# Properties predicted by machine learning for possibly hypothetical materials

* Zr2Ni2InSb [Pm, #6], manganese substituting for zirconium: an ML model of the study of a defect (r2SCAN+rVV10, against HSE06's band edges) (remark: further charges may be stable) mid-gap defect formation energy in the most favourable chemical-potential limit 1.50 eV
* Na3AlP2 [P2_1/c, #14], aluminum-on-phosphorus antisite, in the growth that favours it most: ML-r2SCAN with HSE06 band edges (remark: further charges may be stable) formation energy ΔEf with the Fermi level at the center of the bandgap 2.02 eV
* lanthanum tantalate [P2_1/c, #14], sulfur at an interstitial site, in the growth that favours it most: ML-r2SCAN with HSE06 band edges (remark: further charges may be stable) formation energy ΔEf with the Fermi level at the center of the bandgap 2.60 eV
* ordered CdSn0.5Si0.5P2 [P1, #1], bismuth substituting for tin, in the growth that favours it most: ML-r2SCAN with HSE06 band edges (remark: further charges may be stable) formation energy ΔEf with the Fermi level at the center of the bandgap 1.36 eV
* Gd2SiAt2 [P-3m1], interstitial At, in the growth that favours it most: ML-r2SCAN+rVV10 with HSE06 band edges (remark: further charges may be stable) formation energy ΔEf with the Fermi level at the center of the bandgap 2.23 eV
* HgMg2S3 [Fdd2, #43], sulfur-on-magnesium antisite, in the growth that favours it most: ML-r2SCAN with HSE06 band edges (remark: further charges may be stable) formation energy ΔEf with the Fermi level at the center of the bandgap 1.98 eV
* ordered In0.25Ga0.75N [Cm, #8], magnesium substituting for gallium: an ML model of the study of a defect (r2SCAN, against HSE06's band edges) (remark: further charges may be stable) mid-gap defect formation energy in the most favourable chemical-potential limit 0.74 eV
* La4As2S3 [P-3m1, #164], carbon at an interstitial site: an ML model of the study of a defect (r2SCAN+rVV10, against HSE06's band edges) (remark: further charges may be stable) mid-gap defect formation energy in the most favourable chemical-potential limit 2.79 eV
* Na5AgP2 [P63/mmc], Ag vacancy, in the growth that favours it most: ML-r2SCAN with HSE06 band edges (remark: further charges may be stable) formation energy ΔEf with the Fermi level at the center of the bandgap 0.91 eV
* CaPbS2 [Cmmm, #65], lithium substituting for lead: an ML model of the study of a defect (r2SCAN, against HSE06's band edges) (remark: further charges may be stable) mid-gap defect formation energy in the most favourable chemical-potential limit -0.44 eV
* Mg2ZnS3 [Cmc2_1, #36], vacancy on the magnesium sublattice, in the growth that favours it most: ML-r2SCAN with HSE06 band edges (remark: further charges may be stable) formation energy ΔEf with the Fermi level at the center of the bandgap 1.71 eV
* Ag2CdSnTe4 [Pc], Sn on Cd's site, in the growth that favours it most: ML-r2SCAN+rVV10 with HSE06 band edges (remark: further charges may be stable) formation energy ΔEf with the Fermi level at the center of the bandgap 0.83 eV
* ordered In0.75Al0.25P [P-43m, #215], boron at an interstitial site: an ML model of the study of a defect (r2SCAN, against HSE06's band edges) (remark: further charges may be stable) mid-gap defect formation energy in the most favourable chemical-potential limit 4.37 eV
* ordered AgInSe0.5S1.5 [C2, #5], nitrogen substituting for sulfur, in the growth that favours it most: ML-r2SCAN+rVV10 with HSE06 band edges (remark: further charges may be stable) formation energy ΔEf with the Fermi level at the center of the bandgap 3.51 eV
* SrYAgS3 [Cmcm, #63], vacancy on the silver sublattice, in the growth that favours it most: ML-r2SCAN+rVV10 with HSE06 band edges (remark: further charges may be stable) formation energy ΔEf with the Fermi level at the center of the bandgap -0.06 eV
* cadmium selenide [P6_3mc, #186], scandium substituting for cadmium, in the growth that favours it most: ML-r2SCAN+rVV10 with HSE06 band edges (remark: further charges may be stable) formation energy ΔEf with the Fermi level at the center of the bandgap 0.08 eV
* C4H6LiN3O6 [P-1, #2], lithium self-interstitial, in the growth that favours it most: ML-r2SCAN with HSE06 band edges (remark: further charges may be stable) formation energy ΔEf with the Fermi level at the center of the bandgap 1.01 eV
* LiAl3As2Te2 [P-4m2], Te vacancy, in the growth that favours it most: ML-r2SCAN+rVV10 with HSE06 band edges (remark: further charges may be stable) formation energy ΔEf with the Fermi level at the center of the bandgap 2.06 eV
* AgCuGa2O4 [P-6m2, #187], arsenic substituting for copper, in the growth that favours it most: ML-r2SCAN with HSE06 band edges (remark: further charges may be stable) formation energy ΔEf with the Fermi level at the center of the bandgap 3.39 eV
* Al3O3N [R-3m, #166], zinc substituting for aluminum, in the growth that favours it most: ML-r2SCAN with HSE06 band edges (remark: further charges may be stable) formation energy ΔEf with the Fermi level at the center of the bandgap 0.98 eV
* KNdS2 [R-3m], Sr on Nd's site, in the growth that favours it most: ML-r2SCAN+rVV10 with HSE06 band edges (remark: further charges may be stable) formation energy ΔEf with the Fermi level at the center of the bandgap 0.08 eV
* TlSiSe [R-3m, #166], vacancy on the selenium sublattice, in the growth that favours it most: ML-r2SCAN+rVV10 with HSE06 band edges (remark: further charges may be stable) formation energy ΔEf with the Fermi level at the center of the bandgap 1.18 eV
* Sr2Al6O11 [Pnnm], interstitial H, in the growth that favours it most: ML-r2SCAN with HSE06 band edges (remark: further charges may be stable) formation energy ΔEf with the Fermi level at the center of the bandgap 1.16 eV
* SiAs4Se8 [F-43m, #216], zinc at an interstitial site, in the growth that favours it most: ML-r2SCAN+rVV10 with HSE06 band edges (remark: further charges may be stable) formation energy ΔEf with the Fermi level at the center of the bandgap 1.45 eV